Surrogate-model predictions

Compound; Space group; System; Method; Remark; Result
tetragonal GeO2; -; Zn in place of one Ge atom paired with a Cr atom at an interstitial site; ML-HSE06; shallow levels aren't counted; 0/-1 thermodynamic level (from VBM) 3.57 eV
sphalerite ZnTe; -; Ge_Zn-V_Zn pair; ML-predicted HSE06; -; binding energy (positive if they attract) (Ge_Zn(+2) + v_Zn(-2) → Ge_Zn–v_Zn(0)) 1.27 eV
monoclinic HfO2; -; V_Hf-Mn_i complex; ML-predicted HSE06; -; binding energy for v_Hf(-4) + Mn_i(+3) → v_Hf–Mn_i(-1) 5.69 eV
α-Al2O3; R-3c; N_i interstitial beside a P atom occupying an O site; ML-predicted HSE06; -; energy gain upon P_O(+1) + N_i(+1) → P_O–N_i(+2) 2.56 eV
β-Ga2O3; -; complex of an Ag_Ga substitution and interstitial Cr; ML-estimated HSE06; shallow levels aren't counted; transition level above valence band (0/-1) 3.79 eV
orthorhombic Si2N2O; -; Al_Si-Cu_Si complex; ML-estimated HSE06; shallow levels aren't counted; -2/-3 thermodynamic level (from VBM) 3.25 eV
zinc-blende SiGe; -; Sc on the Ge sublattice adjacent to a single Ge vacancy, an ordered alloy; ML-estimated HSE06; -; binding energy for E_F pinned at the conduction band's bottom 0.16 eV
baddeleyite (ZrO2); -; N_O-O_i pair; ML-estimated HSE06; shallow levels aren't counted; transition level above valence band (+3/+2) 1.77 eV
diamond-cubic Ge; Fd-3m; one O atom in place of a host Ge atom and F on the Ge sublattice side by side; estimated HSE06; -; binding energy (positive if they attract) (Fermi level at mid-gap) 2.73 eV
LaAlO3; R-3c; platinum migration by the interstitial mechanism, rhombohedral, charge 0; ML-r2SCAN; -; energy barrier for diffusion (excluding formation) 1.4 eV
HfZrO4; -; Au interstitial with charge +1, ordered ferroelectric; ML-estimated r2SCAN; -; migration enthalpy 1.25 eV
zinc-blende GaP; F-43m; Be on Ga's site next to Ti on Ga's site; estimated HSE06; -; fixed-charge binding energy for Be_Ga(-1) + Ti_Ga(+1) → Be_Ga–Ti_Ga(0) 0.38 eV